Estimated by a model fitted to DFT

Compound; Method; Remark; Work of separation [J/m²]
cubic V (110) covered by hexagonal LaZn₅ (112̄1); ML-predicted r²SCAN+rVV10; -; 3.21
tetragonal Bi₂O₂Se (101) covered by monoclinic ZrMo₂O₈ (201̄); ML-predicted r²SCAN+rVV10; -; 0.45
cubic ScPt₃ (111) covered by cubic RuAl (111); ML-predicted r²SCAN+rVV10; -; 3.97
orthorhombic FeAs₂ (101) covered by cubic ScAl₃ (100); ML-predicted r²SCAN+rVV10; this method failed a lab check: work of separation; 2.78
cubic MgSe (100) covered by cubic Cu₃NbSe₄ (100); ML-predicted r²SCAN+rVV10; -; 0.82
tetragonal SrS₂ (001) covered by tetragonal SrGa₄ (112); ML-predicted r²SCAN+rVV10; this method failed a lab check: work of separation; 1.77
hexagonal WN (0001) covered by cubic CuS₂ (100); ML-predicted r²SCAN+rVV10; -; 3.69
Pm-3m ScPd3(100) on P63/mmc Ta4AlC3(0001); ML-predicted r²SCAN+rVV10; -; 4.66
trigonal CaMg₂Bi₂ (101̄1) covered by cubic Na (110); ML-predicted r²SCAN+rVV10; this method failed a lab check: work of separation; 0.42
hexagonal AlB₂ (101̄2) covered by cubic Yb (100); ML-predicted r²SCAN+rVV10; -; 2.54
cubic NbN (100) covered by orthorhombic AuSn₄ (110); ML-predicted r²SCAN+rVV10; -; 1.04
orthorhombic Ag₂SiO₃ (001) covered by cubic PbTe (100); ML-predicted r²SCAN+rVV10; -; 1.11
hexagonal Ti₃Al (101̄0) covered by cubic TbZn (100); ML-predicted r²SCAN+rVV10; -; 3.17
rhombohedral LaCuO₂ (011̄2) covered by tetragonal Cr₅B₃ (112); ML-predicted r²SCAN+rVV10; this method failed a lab check: work of separation; 2.56
trigonal CaMg₂N₂ (101̄1) covered by orthorhombic Ca₂Sn (100); ML-predicted r²SCAN+rVV10; -; 0.84
cubic ZrB₁₂ (111) covered by cubic Pd₁₃Te₃ (111); ML-predicted r²SCAN+rVV10; -; 3.53
cubic CaF₂ (111) covered by rhombohedral CaCO₃ (0001); ML-predicted r²SCAN+rVV10; -; 0.74
tetragonal Nb₅Ge₃ (211) covered by cubic ScS (100); ML-predicted r²SCAN+rVV10; -; 1.55
Fm-3m Co2MnSi(111) on I4/mcm Hf2Ge(112); ML-predicted r²SCAN+rVV10; -; 4.11
Cmcm NiB(111) on F-43m ZnSe(110); ML-predicted r²SCAN+rVV10; this method failed a lab check: work of separation; 0.64
hexagonal YSi₂ (101̄1) covered by tetragonal Hf₂Ge (211); ML-predicted r²SCAN+rVV10; -; 2.64
rhombohedral InGaZnO₄ (112̄0) covered by orthorhombic Mo₂C (010); ML-predicted r²SCAN+rVV10; this method failed a lab check: work of separation; 2.55
orthorhombic SrRuO₃ (100) covered by cubic VIr₃ (100); ML-predicted r²SCAN+rVV10; -; 3.27
cubic Ge (110) covered by monoclinic Y₂Si₂O₇ (110); ML-predicted r²SCAN+rVV10; -; 0.64
tetragonal In (110) covered by hexagonal Sr (101̄1); ML-predicted r²SCAN+rVV10; -; 1.51
cubic Ar (111) covered by hexagonal Os (0001); ML-predicted r²SCAN+rVV10; this method failed a lab check: work of separation; 0.17
hexagonal Be (0001) covered by monoclinic Ta₂Se₃ (101̄); ML-predicted r²SCAN+rVV10; -; 0.41
cubic NbC (100) covered by trigonal Ni₂In₃ (101̄0); ML-predicted r²SCAN+rVV10; -; 2.12
Fm-3m Pd(100) on F-43m AlP(110); ML-predicted r²SCAN+rVV10; this method failed a lab check: work of separation; 3.2
cubic LaSb (100) covered by TaN (101̄0) (P6̄m2); ML-predicted r²SCAN+rVV10; -; 1.22
hexagonal Tb (101̄0) covered by tetragonal TaO₂ (110); ML-predicted r²SCAN+rVV10; -; 3.29
Fd-3m Ge(110) on F-43m TiPtGe(110); ML-predicted r²SCAN+rVV10; -; 3.02